Estimates, from a fitted model

# ML-estimated Debye θ [K]; ML-estimated Young's modulus [GPa]
CoTeAs: 390 201
BaSe₀.₇O₀.₃: 190 57
Hf4 O1 Pd2: 180 138
Ge3 Mg4 Mn2: 370 106
Ge1 N1 Zr1: 480 250
Au0.2Pt0.8Te2: 200 78
Sm₀.₉₇CoAsO₀.₉₉F₀.₀₁: 330 137
Rh0.8736Pt0.0364S2: 340 128
Sr2Au2Ni(SeO)2 (space group I4/mmm): 180 77
Co3 Li1 O1: 430 168
Ga1 Zn3: 310 96
Ni₀.₆₃Fe₀.₃₇B: 650 317
Cu1 Gd1 Zn1: 230 71
Zr2.7Ni2Sn0.3: 310 145
Tl₀.₀₁SeY₀.₉₉: 250 86
Ba3Bi2Se2S4: 210 56